Surrogate-model predictions (not first-principles results).

Within ML-r2SCAN+rVV10, rhombohedral ZnSnO3 [R-3, No. 148] (calculated at 300 K) is found to have a lattice thermal conductivity in 100 nm grains of 5 W/(m K).

Within ML-r2SCAN meta-GGA, BaYNaO3 [P21/m] (at 300 K) is found to have a lattice thermal conductivity in 100 nm grains of 2.7 W/(m K).

rhombohedral SrGe(BO3)2 [R-3, No. 148] (calculated at 300 K) was studied in ML-r2SCAN meta-GGA, where its lattice thermal conductivity in 100 nm grains equals 6 W/(m K).

rhombohedral InScO3 [R-3, No. 148] (calculated at 300 K) was studied in ML-r2SCAN meta-GGA, where its lattice thermal conductivity in 100 nm grains equals 6 W/(m K).

TlSbO2 [R-3m] (at 300 K) was studied in ML-r2SCAN+rVV10, where its lattice thermal conductivity in 100 nm grains equals 2.0 W/(m K).

Within ML-r2SCAN meta-GGA, monoclinic AuSbO4 [C2/c, No. 15] (calculated at 300 K) is found to have a lattice thermal conductivity in 100 nm grains of 7 W/(m K).

triclinic SrMoN3 [P1, No. 1] (calculated at 300 K) was studied in ML-r2SCAN meta-GGA, where its lattice thermal conductivity in 100 nm grains equals 3.7 W/(m K).

Within ML-r2SCAN+rVV10, triclinic BaAu2SnSe3S [P1, No. 1] (calculated at 300 K) is found to have a lattice thermal conductivity in 100 nm grains of 0.7 W/(m K).

Within ML-r2SCAN meta-GGA, hexagonal Nd3MnInO7 [P6_3, No. 173] (calculated at 300 K) is found to have a lattice thermal conductivity in 100 nm grains of 2.0 W/(m K).

tetragonal LiCrSbO6 [P4_2nm, No. 102] (calculated at 300 K) was studied in ML-r2SCAN+U, where its lattice thermal conductivity in 100 nm grains equals 5 W/(m K).

Within ML-r2SCAN+rVV10, monoclinic Cu5SiAsS7 [P2_1, No. 4] (calculated at 300 K) is found to have a lattice thermal conductivity in 100 nm grains of 1.5 W/(m K).

Within ML-r2SCAN meta-GGA, monoclinic Lu11Y5O24 [C2, No. 5] (calculated at 300 K) is found to have a lattice thermal conductivity in 100 nm grains of 5 W/(m K).

rhombohedral NiZr4(AsO4)6 [R-3, No. 148] (calculated at 300 K) was studied in ML-r2SCAN meta-GGA, where its lattice thermal conductivity in 100 nm grains equals 1.5 W/(m K).

Cu2V2O7 [C2/c] (at 300 K) was studied in ML-r2SCAN meta-GGA, where its lattice thermal conductivity in 100 nm grains equals 1.7 W/(m K).

Within ML-r2SCAN meta-GGA, orthorhombic InSbO4 [Cmmm, No. 65] (calculated at 300 K) is found to have a lattice thermal conductivity in 100 nm grains of 18 W/(m K).

tetragonal ordered Hf0.875Zr0.125O2 [I4/mmm, No. 139] (calculated at 300 K) was studied in ML-r2SCAN meta-GGA, where its lattice thermal conductivity in 100 nm grains equals 3.5 W/(m K).

cubic LaGaS3N6 [Fd-3m, No. 227] (calculated at 300 K) was studied in ML-r2SCAN meta-GGA, where its lattice thermal conductivity in 100 nm grains equals 1.7 W/(m K).

orthorhombic MoSe3 [P2_12_12_1, No. 19] (calculated at 300 K) was studied in ML-r2SCAN meta-GGA, where its lattice thermal conductivity in 100 nm grains equals 2.2 W/(m K).

orthorhombic LuAl3O6 [Iba2, No. 45] (calculated at 300 K) was studied in ML-r2SCAN meta-GGA, where its lattice thermal conductivity in 100 nm grains equals 4.3 W/(m K).

hexagonal Dy3BeCrSe7 [P6_3, No. 173] (calculated at 300 K) was studied in ML-r2SCAN meta-GGA, where its lattice thermal conductivity in 100 nm grains equals 1.0 W/(m K).

monoclinic Lu2Hf3N6 [C2/m, No. 12] (calculated at 300 K) was studied in ML-r2SCAN meta-GGA, where its lattice thermal conductivity in 100 nm grains equals 6 W/(m K).

Within ML-r2SCAN+U, NaSrMn2(HPO4)2(PO4) [C2/c] (at 300 K) is found to have a lattice thermal conductivity in 100 nm grains of 1.8 W/(m K).

Within ML-r2SCAN meta-GGA, rhombohedral ZrAl7As7Pb2O33 [R3m, No. 160] (calculated at 300 K) is found to have a lattice thermal conductivity in 100 nm grains of 1.9 W/(m K).

Within ML-r2SCAN meta-GGA, DySBr [Pcca] (at 300 K) is found to have a lattice thermal conductivity in 100 nm grains of 1.9 W/(m K).